Machine-learning estimates, not calculations

low quartz (SiO₂), sulfur-silicon pair (S(O)–Siᵢ); ML-predicted HSE; binding energy Eb for (S(O)–Siᵢ) (q = +2) from S(O) (q = 0) + Siᵢ (q = +2) (isolated defects minus complex): 0.61 eV
Ge, tellurium-copper pair (Te(Ge)–Cuᵢ); ML-estimated HSE; binding energy Eb for neutral pair from neutral constituents (isolated defects minus complex): 0.01 eV
ceria (CeO₂) in Fm3̄m, No. 225, arsenic-scandium pair (As(Ce)–Sc(Ce)); ML-HSE; binding energy Eb for (As(Ce)–Sc(Ce)) (q = +1) from As(Ce) (q = +1) + Sc(Ce) (q = 0) (isolated defects minus complex): 0.57 eV
monoclinic HfO₂, nitrogen-nitrogen pair (N(O)–Nᵢ); ML-HSE; binding energy Eb for (N(O)–Nᵢ) (q = +4) from N(O) (q = +2) + Nᵢ (q = +2) (isolated defects minus complex): 0.96 eV
AlN, lanthanum-scandium pair (La(Al)–Sc(Al)); ML-HSE; binding energy Eb for Fermi level at the valence band maximum (isolated defects minus complex): 0.07 eV
Si, nitrogen-manganese pair (N(Si)–Mnᵢ); ML-predicted HSE; binding energy Eb for Fermi level at the conduction band minimum (isolated defects minus complex): 2.07 eV
monoclinic ZrO2 in P21/c, Sr on Zr's site next to interstitial Cr; ML-predicted HSE; binding energy Eb for (Sr(Zr)–Crᵢ) (q = -1) from Sr(Zr) (q = -2) + Crᵢ (q = +1) (isolated defects minus complex): 0.77 eV
GaN, cadmium-nitrogen pair (Cd(Ga)–Nᵢ); ML-HSE; binding energy Eb for neutral pair from neutral constituents (isolated defects minus complex): 2.36 eV
hafnon (HfSiO₄), arsenic-yttrium pair (As(O)–Y(Si)); ML-predicted HSE; binding energy Eb for (As(O)–Y(Si)) (q = 0) from As(O) (q = +1) + Y(Si) (q = -1) (isolated defects minus complex): 1.43 eV
β-Ga₂O₃ in C2/m, No. 12, lithium-sodium pair (Liᵢ–Naᵢ); ML-estimated HSE; binding energy Eb for (Liᵢ–Naᵢ) (q = +2) from Liᵢ (q = +1) + Naᵢ (q = +1) (isolated defects minus complex): -0.19 eV
CuAu-I ordered InGaAs2 in P-4m2, Mo on In's site next to a vacancy of In, an ordered alloy; estimated HSE; binding energy Eb for (Mo(In)–V(In)) (q = -1) from Mo(In) (q = +1) + V(In) (q = -2) (isolated defects minus complex): 0.62 eV
2H-WSe2 in P63/mmc, Lu on W's site next to interstitial Li; ML-predicted HSE; binding energy Eb for (Lu(W)–Liᵢ) (q = 0) from Lu(W) (q = -1) + Liᵢ (q = +1) (isolated defects minus complex): 0.52 eV
MgO in Fm-3m, vacancy of O next to interstitial Co; ML-predicted HSE; binding energy Eb for (V(O)–Coᵢ) (q = -1) from V(O) (q = 0) + Coᵢ (q = -1) (isolated defects minus complex): 1.21 eV
cubic Y₂O₃, beryllium-yttrium pair (Beᵢ–Yᵢ); ML-estimated HSE; binding energy Eb for (Beᵢ–Yᵢ) (q = -1) from Beᵢ (q = 0) + Yᵢ (q = -1) (isolated defects minus complex): 0.86 eV
CaF2 in Fm-3m, Si on Ca's site next to a vacancy of Ca; ML-predicted HSE; binding energy Eb for (Si(Ca)–V(Ca)) (q = +2) from Si(Ca) (q = +2) + V(Ca) (q = 0) (isolated defects minus complex): 0.81 eV
alpha-Al₂O₃ in R3̄c, No. 167, nickel-hydrogen pair (Ni(Al)–Hᵢ); surrogate HSE; binding energy Eb for (Ni(Al)–Hᵢ) (q = -3) from Ni(Al) (q = -2) + Hᵢ (q = -1) (isolated defects minus complex): -0.07 eV